Approximate values: calculated results with some random noise added.

Turning to substitutional In on Si site 10, coordinated by 4 Ti and 3 Si, on the film side of the interface between Si and amorphous Ti₀.₅₀Si₀.₅₀ (wide sample 10), the approximate HSE06 (VASP, unrelaxed, spin orbit: False) shift in the Schottky barrier for electrons amounts to about 0.16 eV.
Evaluating the shift in the Schottky barrier for electrons for interstitial C in an amorphous Ti₀.₅₀Si₀.₅₀ contact film on Si (site 2, coordinated to 1 Ti, sample 4) with approximate HSE06 with spin–orbit coupling gives about 0.31 eV.
We consider silver thiophosphate (010) on a thulium oxysulfide (0001) substrate, for which the approximate r2SCAN+rVV10 ideal work of separation (W_sep) is about 0.77 J/m².
Next is a Mg_{In}-N_{P} pair in zinc-blende InP (#216), where approximate HSE06 puts the association energy for neutral defects (positive = bound) at about 0.6 eV.
Result for a germanium (111)/Bi₄O₇ (010) heterostructure, approximate r2SCAN+rVV10 with HSE06 band edges level, valence band lineup (Ge measured from Bi₄O₇): 0.75 eV.
